{"compound": "AgHg2ScS4", "space_group": "I-42m, #121", "method": "ML-r2SCAN+rVV10", "ab-plane effective electron mass [m_e]": 0.222}
{"compound": "Ba3Zr2Se7", "space_group": "I4/mmm", "method": "ML-r2SCAN", "ab-plane effective electron mass [m_e]": 0.159}
{"compound": "Fr2NiF5", "space_group": "P4/mmm, #123", "method": "ML-r2SCAN+U", "ab-plane effective electron mass [m_e]": 24.7}
{"compound": "Cs3BiV2O8", "space_group": "P-3m1, #164", "method": "ML-r2SCAN", "ab-plane effective electron mass [m_e]": 2.9}
{"compound": "ZnAlAsTe", "space_group": "R3m", "method": "ML-r2SCAN", "ab-plane effective electron mass [m_e]": 0.155}
{"compound": "LiH2ZnO2", "space_group": "I4/mmm, #139", "method": "ML-r2SCAN", "ab-plane effective electron mass [m_e]": 0.47}
{"compound": "K2Pb(NO3)2Cl2", "space_group": "I41/amd, #141", "method": "ML-r2SCAN", "ab-plane effective electron mass [m_e]": 3.3}
{"compound": "NaGa(TeO3)2", "space_group": "I-42d, #122", "method": "ML-r2SCAN", "ab-plane effective electron mass [m_e]": 1.78}
{"compound": "Li2BaSiTe4", "space_group": "I-42m", "method": "ML-r2SCAN+rVV10", "ab-plane effective electron mass [m_e]": 0.36}
{"compound": "Na3CaBa3ScF14", "space_group": "R-3m", "method": "ML-r2SCAN", "ab-plane effective electron mass [m_e]": 13.2}
{"compound": "Eu7Cl2H12", "space_group": "P-6", "method": "ML-r2SCAN", "ab-plane effective electron mass [m_e]": 2.56}
{"compound": "Mg2ZnF6", "space_group": "P-3m1, #164", "method": "ML-r2SCAN", "ab-plane effective electron mass [m_e]": 0.55}
{"compound": "Sr5Nb4O15", "space_group": "P4/mmm, #123", "method": "ML-r2SCAN", "ab-plane effective electron mass [m_e]": 0.43}
{"compound": "Na7Mg3B11O23", "space_group": "I41, #80", "method": "ML-r2SCAN", "ab-plane effective electron mass [m_e]": 0.65}
{"compound": "Li2CaMnCl6", "space_group": "R3", "method": "ML-r2SCAN+U", "ab-plane effective electron mass [m_e]": 14.6}
{"compound": "Ta9O21(AsO4)", "space_group": "I-4, #82", "method": "ML-r2SCAN", "ab-plane effective electron mass [m_e]": 1.59}
{"compound": "MgHg2BeSe4", "space_group": "I-4, #82", "method": "ML-r2SCAN+rVV10", "ab-plane effective electron mass [m_e]": 0.117}
{"compound": "Rb2Sr2Hf2S7", "space_group": "P3m1, #156", "method": "ML-r2SCAN", "ab-plane effective electron mass [m_e]": 0.43}
{"compound": "BaLaC8O8", "space_group": "P4/mcc, #124", "method": "ML-r2SCAN", "ab-plane effective electron mass [m_e]": 5.7}
{"compound": "Sr8Mo9Pt3O32", "space_group": "R3, #146", "method": "ML-r2SCAN", "ab-plane effective electron mass [m_e]": 4.1}
{"compound": "Na2MgGeSe4", "space_group": "I-42m, #121", "method": "ML-r2SCAN", "ab-plane effective electron mass [m_e]": 0.47}
{"compound": "KAuBr2Cl", "space_group": "I4/mmm", "method": "ML-r2SCAN+rVV10", "ab-plane effective electron mass [m_e]": 0.133}
{"compound": "TlBiSeS", "space_group": "R3m", "method": "ML-r2SCAN+rVV10", "ab-plane effective electron mass [m_e]": 0.171}
{"compound": "YbSr2RuCl6", "space_group": "P-3m1", "method": "ML-r2SCAN", "ab-plane effective electron mass [m_e]": 4.5}
{"compound": "Rb2Ca(SeO3)2", "space_group": "R-3m, #166", "method": "ML-r2SCAN", "ab-plane effective electron mass [m_e]": 1.90}
{"compound": "Tl6O2Se", "space_group": "P31m, #157", "method": "ML-r2SCAN+rVV10", "ab-plane effective electron mass [m_e]": 0.31}
{"compound": "Ga2SiTe", "space_group": "I-42d", "method": "ML-r2SCAN", "ab-plane effective electron mass [m_e]": 0.39}
{"compound": "NiGe3WO10", "space_group": "P-31c, #163", "method": "ML-r2SCAN", "ab-plane effective electron mass [m_e]": 1.25}
{"compound": "KAlSe2", "space_group": "I4/mcm, #140", "method": "ML-r2SCAN+rVV10", "ab-plane effective electron mass [m_e]": 0.41}
{"compound": "SrHfV2O8", "space_group": "R3, #146", "method": "ML-r2SCAN", "ab-plane effective electron mass [m_e]": 2.09}
{"compound": "RbScTe2", "space_group": "R-3m, #166", "method": "ML-r2SCAN+rVV10", "ab-plane effective electron mass [m_e]": 0.57}
{"compound": "RbCs2In3Br12", "space_group": "R-3m, #166", "method": "ML-r2SCAN", "ab-plane effective electron mass [m_e]": 0.39}